Ba3InCu3As3Se10 [P-1] by ML-r²SCAN and r²SCAN+rVV10 => electronic permittivity 8
monoclinic RbH5P2O6 [C2/c] by ML-HSE06 => electronic permittivity 2.2
cubic BaSrYSbO6 [F-43m] by ML-r²SCAN => electronic permittivity by r2SCAN 3.8
triclinic Mn3B7O14 [P-1] by ML-r²SCAN+U and HSE06 => electronic permittivity 3.2
Zn2GeO4 [P-62c] by ML-HSE06 => electronic permittivity 3.2
triclinic Co3Fe4(AsO4)6 [P-1] by ML-r²SCAN+U and HSE06 => electronic permittivity 3.8
Ca2HfZrSe2S4 [P21/c] by ML-r²SCANh => electronic permittivity 7.1
YAsO4 [I41/amd] by ML-r²SCAN => electronic permittivity by r2SCAN 3.3
orthorhombic NaSrP [Ccc2] by ML-r²SCAN0 => electronic permittivity 6.0
rhombohedral Cs3SbSe4 [R3c] by ML-HSEsol => electronic permittivity 3.8
KC4O2F2 [Pm] by ML-r²SCAN => electronic permittivity 2.4
Na5NbO5 [C2/c] by ML-HSE06 => electronic permittivity 2.7
hexagonal Na6ZnS4 [P63mc] by ML-r²SCAN => electronic permittivity by r2SCAN 3.6
Tl2Ti2O7 [P21/m] by ML-r²SCAN => electronic permittivity by r2SCAN 6.2
tetragonal LaBiC2O6F2 [P4/mmm] by ML-PBE0 => electronic permittivity 3.1
Ni3W4S8Br6 [P312] by ML-r²SCAN => electronic permittivity by r2SCAN 7.5
monoclinic Na3SnF7 [Cm] by ML-r²SCAN => electronic permittivity 1.9
triclinic Lu5Cu3O12 [P1] by ML-r²SCAN+U and HSE06 => electronic permittivity 5.6
K3TlBi2S6 [P21/m] by ML-r²SCAN => electronic permittivity 6.8
triclinic Al2TlInGaBSb6 [P-1] by ML-r²SCAN and r²SCAN+rVV10 => electronic permittivity 16
rhombohedral Cu2MgHf3S8 [R-3m] by ML-HSE06 => electronic permittivity 7.4
PbB2Se4 [I422] by ML-r²SCAN => electronic permittivity by r2SCAN 9
monoclinic Sr2ZnSBrClO [Cc] by ML-r²SCAN and r²SCAN+rVV10 => electronic permittivity 3.6
triclinic K8Be5Sb4Te4Se [P1] by ML-r²SCAN and r²SCAN+rVV10 => electronic permittivity 5.4